Compound  Space group  Case  Theory  Remark  Result
SrP2F12  P-1, #2  fluorine vacancy  ML-r²SCAN+rVV10 with HSE06 band edges  further charges may be stable  (0/-) acceptor level above the valence band 6.78 eV
Ga2UBr8  C2/m  -  ML-r²SCAN+D4  -  predicted band gap 0.99 eV
Ru4Au3NdO12  Im-3, #204  neutral oxygen vacancy, at the O-rich extreme  ML-r2SCAN meta-GGA  -  E_form 3.27 eV
InGaAs (In content 31.25%)–In0.3125Al0.25Ga0.4375As heterointerface on In0.625Al0.375As(001)  -  -  ML-HSE06+SOC  this method failed a lab check  valence band offset of In0.3125Ga0.6875As with respect to In0.3125Al0.25Ga0.4375As 0.14 eV
Cu (100) (Fm-3m)/AlGaN2 (100) (Pmc21) [wurtzite (11-20)] stack  -  -  ML-r²SCAN+rVV10  this method failed a lab check  work of separation W_sep 1.98 J m⁻²
ZnPtMn2  F-43m, #216  -  ML-r2SCAN meta-GGA  -  predicted band gap 0.00 eV
Hf2AlC  R-3m  (11-26) surface  ML-r2SCAN meta-GGA  -  work function Φ 3.71 eV
Tc  Fm-3m  dilute Ga solute  ML-r2SCAN meta-GGA  -  solution energy referenced to the solute's elemental chemical potential -0.51 eV
Pd4In8ZnAl8Mg  P-3m1, #164  -  ML-r2SCAN meta-GGA  -  shear modulus G 27.5 GPa
SSe4  Cc  -  ML-r2SCAN meta-GGA  -  electronic contribution to the dielectric constant from r2SCAN 6.33
manganese sulphate  Pmn21, #31  (010) surface  ML-r²SCAN+U+rVV10  -  ionisation energy 7.49 eV
Ca2SeGe2  P4/mbm, #127  (301) surface  ML-r2SCAN meta-GGA  -  E_surf 0.57 J m⁻²